Properties predicted by machine learning for materials that may not exist (not first-principles results).

Crystal & Space group & Method & Remark & Estimated slope of E$_g$ versus the natural logarithm of volume [eV] \\
\hline
YSF & P4/nmm & ML-r²SCAN & - & 2.6 \\
V2N4O11 & P-1 & ML-r²SCAN+U & - & 0.6 \\
CaAgSbTe$_3$ & P2$_1$/m & ML-r²SCAN+rVV10 & - & -2.3 \\
BiIrSe & P2$_1$/c & ML-r²SCAN & - & -1.6 \\
Fe$_3$NbO$_7$ & C222$_1$ & ML-r²SCAN & - & 0.9 \\
CuAl$_{24}$B$_7$N$_{32}$ & P1 & ML-r²SCAN & - & -0.4 \\
GeRhSe & P2$_1$/c & ML-r²SCAN & - & -1.2 \\
La3Mo3ICl2O12 & P1 & ML-r²SCAN & - & 0.4 \\
Er$_2$MoO$_6$ & P2/c & ML-r²SCAN & 4f levels left out & 0.4 \\
C4H6O6 & P-3c1 & ML-r²SCAN & - & 1.2 \\
Zn$_3$ScGaO$_6$ & R3m & ML-r²SCAN & - & -2.9 \\
NaLi$_2$Ho$_2$Bi$_5$S$_{12}$ & P2$_1$/c & ML-r²SCAN+rVV10 & 4f levels left out & 1.6 \\
GaPSe$_2$O$_2$ & C2 & ML-r²SCAN+rVV10 & - & 1.1 \\
CuTa$_2$O$_6$ & C2 & ML-r²SCAN & - & 0.9 \\
Na$_2$HgI$_4$ & P$\bar{4}$2m & ML-r²SCAN+rVV10 & - & 1.3 \\
BaMnTeF & P4/nmm & ML-r²SCAN+rVV10 & - & 1.4 \\
Nb$_2$O$_5$ & C2/m & ML-r²SCAN+rVV10 & - & 1.0 \\
C$_{10}$H$_8$CdN$_6$P$_2$ & P2$_1$/c & ML-r²SCAN+rVV10 & - & 1.0 \\
Cs$_2$MnS$_2$ & Ibam & ML-r²SCAN+rVV10 & - & -0.9 \\
SrRuF5 & C2/m & ML-r²SCAN+U & - & 0.2 \\
YVSnGeB$_2$O$_7$ & R3 & ML-r²SCAN & - & 2.0 \\
MnTiTaO$_6$ & P4$_2$nm & ML-r²SCAN+rVV10 & - & 0.6 \\
Sr$_2$YCoO$_5$ & P$\bar{1}$ & ML-r²SCAN+U & - & 0.8 \\
Bi2BCrO6 & R3 & ML-r²SCAN+U & - & 0.7 \\
Sr$_{12}$Co$_5$O$_{21}$ & I4/mcm & ML-r²SCAN+U & - & 1.1 \\
CsK4Sn2PbBr15 & R3m & ML-r²SCAN+rVV10 & - & 1.8 \\
Sr$_2$TeSe$_4$ & P2$_1$/m & ML-r²SCAN+rVV10 & - & 1.0 \\
Zn$_7$GeF$_{16}$ & C2 & ML-r²SCAN & - & 0.3 \\
Mg$_3$In$_6$Hg$_4$Te$_3$Se$_9$ & P31m & ML-r²SCAN+rVV10 & - & -0.3 \\
Cs$_4$Al$_2$O$_5$ & P4/mmm & ML-r²SCAN & - & -4.5 \\
Nb$_2$NiSe$_3$O$_3$ & P2$_1$ & ML-r²SCAN+U & - & 1.3 \\
C11H11CaNO7 & P-1 & ML-r²SCAN+rVV10 & - & 1.6 \\